compound	symmetry	case	functional	remark	(+/0) defect level above the top of the valence band [eV]
Mg3TaON3	R3m	Cl on O's site	ML-DFT-HSE06	further charges may be stable	2.51
AlGa<sub>3</sub>Os<sub>4</sub>O<sub>16</sub>	P-1, no. 2	O vacancy	ML-r2SCAN with HSE06 band edges	further charges may be stable	1.16
GaSe	P6<sub>3</sub>/mmc, no. 194	substitutional Br on the Se site	ML-r2SCAN+rVV10 with HSE06 band edges	further charges may be stable	1.26
RbBSe<sub>3</sub>	P2<sub>1</sub>/c, no. 14	substitutional Cl on the Se site	ML-DFT-HSE06	further charges may be stable	0.90
Ba<sub>2</sub>BiIrW<sub>2</sub>Se<sub>8</sub>O	P2<sub>1</sub>3, no. 198	substitutional Cl on the O site	ML-r2SCAN with HSE06 band edges	further charges may be stable	1.17
PrIF<sub>2</sub>	R-3m, no. 166	F vacancy	ML-DFT-HSE06	further charges may be stable; 4f levels left out	3.04
CsBaTe6As5	P-1	Ga on Ba's site	ML-r2SCAN+rVV10 with HSE06 band edges	further charges may be stable	0.45
Ca<sub>2</sub>(C<sub>2</sub>O<sub>4</sub>)Cl<sub>2</sub>·2H<sub>2</sub>O	C2/m, no. 12	substitutional N on the O site	ML-r2SCAN with HSE06 band edges	further charges may be stable	2.83